# Learned estimates of DFT results for materials that may not exist (not calculations)

The (110) surface plane of TiSi (titanium monosilicide) (F-43m, #216) was studied in ML-r2SCAN, where its ΔE_H* (r2SCAN) equals -0.39 eV.
Within ML-r2SCAN, Tb4Ge3O12 (R-3, #148) is found to have a ΔEf of -2.96 eV per atom.
Within ML-r²SCAN+rVV10, a-In0.91Sn0.05Si0.04O1.54 (remark: a learned potential made the glass) is found to have a density (d) of 6.72 g/cm^3.
Within ML-r2SCAN, MnAl7W12O48 (P1, #1) is found to have a bulk modulus K of 37.0 GPa.